ML-DFT-r2SCAN gives V6IrF (Pm-3) a formation energy from the elements of -0.68 eV/atom.

ML-DFT-r2SCAN predicts that the (010) surface of Gd2V2O7 (P-1) (from the bulk band edges) has an IP of 4.03 eV.